{"compound": "Cs3NaTl2H6", "space_group": "P312", "method": "ML-r²SCAN+rVV10", "effective mass of holes [m_0]": 0.75}
{"compound": "Hf2 Li1 N3", "space_group": "Immm, no. 71", "method": "ML-r²SCAN", "predicted E_gap [eV]": 0.98}
{"compound": "amorphous (La2O3)0.481(ZnO)0.519", "method": "ML-r²SCAN with HSE06's shift", "remark": "a learned potential made the glass; this method failed a lab check", "predicted Tauc gap energy E_T [eV]": 4.22}
{"compound": "La3 O21 Pb4 Si6 Y1", "space_group": "P-1, no. 2", "system": "neutral oxygen vacancy defect, O-rich chemical potentials", "method": "ML-r²SCAN", "formation enthalpy [eV]": 5.12}
{"compound": "ordered AlAs0.25P0.75", "space_group": "P-43m, no. 215", "system": "diffusion of interstitial aluminum, ion charge: 3, path: the easiest", "method": "ML-r²SCAN on a learned potential's paths", "migration barrier [eV]": 1.30}
{"compound": "ordered Ca5Al0.25Ga1.75P6", "space_group": "Pbam, no. 55", "method": "ML-r²SCAN and r²SCAN+rVV10", "electronic dielectric constant": 9.0}
{"compound": "amorphous Ta0.75Zr0.15Si0.1O1.79N0.39", "method": "ML-r²SCAN+rVV10", "remark": "a learned potential made the glass", "density [g/cc]": 7.32}
{"compound": "amorphous As22Te25Se53 (at.%)", "method": "ML-r²SCAN+rVV10", "remark": "a learned potential made the glass", "density [g/cc]": 4.80}
{"compound": "La3RuSi3", "space_group": "C2/m", "system": "(131) surface", "method": "ML-r²SCAN", "workfunction [eV]": 3.08}
{"compound": "Ni1 O4 Ti1 Zn1", "space_group": "Imma, no. 74", "method": "ML-r²SCAN+U and PBEsol+U", "total (electronic + ionic) dielectric constant": 41.1}
{"compound": "Pnma Sb2Se3(101) on Pnma YScO3(001), fit 2", "method": "ML-r²SCAN+rVV10 with HSE06 band edges", "band offset VBM(Sb2Se3) − VBM(YScO3) [eV]": 1.68}
{"compound": "As2 C3 Ta3 Zr1", "space_group": "P2/m, no. 10", "method": "ML-r²SCAN", "remark": "without LO-TO splitting", "highest-frequency Γ mode without LO–TO splitting [cm-1]": 704}
{"compound": "Fe1 Sc1 Se3", "space_group": "Pnma, no. 62", "system": "(101) surface plane, from the bulk band edges", "method": "ML-r²SCAN+rVV10", "ionization potential [eV]": 5.65}
{"compound": "O6 Sr3 Y2", "space_group": "P-3m1, no. 164", "system": "(0001) surface plane", "method": "ML-r²SCAN+rVV10", "ionization potential [eV]": 5.53}
{"compound": "Os(0001) on a K-terminated KMgF3(001) substrate", "method": "ML-r²SCAN+rVV10 with HSE06 band edges", "electron injection barrier [eV]": 6.05}
{"compound": "ZrSiSe/single-layer WS2 junction", "method": "ML-r²SCAN+rVV10", "ideal work of separation (unrelaxed) [J m⁻²]": 0.30}